Q: What does ML-DFT (r2SCAN) give for cubic KPtBi (space group I213, cubic)?
A: The ρ(300 K) is 47 μΩ-cm.

Q: What does ML-DFT (r2SCAN) give for monoclinic La3GeS2 (space group C2/m, monoclinic)?
A: The ρ(300 K) is 28.0 μΩ-cm.

Task: estimate the ML-DFT (r2SCAN) result for cubic AgGa (space group P213, cubic).
Answer: ρ(300 K) 18.5 μΩ-cm

Q: What does ML-DFT (PBEsol) give for tetragonal Zr4O5F (space group P-42m, tetragonal)?
A: The ρ(300 K) is 50 μΩ-cm.

Q: What does ML-PBEsol + SOC give for Y2HfO3 (space group Immm)?
A: The ρ(300 K) is 39.5 μΩ-cm.

Task: estimate the ML-DFT (r2SCAN) result for triclinic Sc5AlO4 (space group P1, triclinic).
Answer: ρ(300 K) 73 μΩ-cm

Q: What does ML-DFT (r2SCAN) give for hexagonal Sc2FeP2 (space group P63/mmc, hexagonal)?
A: The ρ(300 K) is 56 μΩ-cm.

Q: What does ML-DFT (PBEsol) give for orthorhombic Hf4Mg3Fe6Si2B6 (space group Cmmm, orthorhombic)?
A: The ρ(300 K) is 52 μΩ-cm.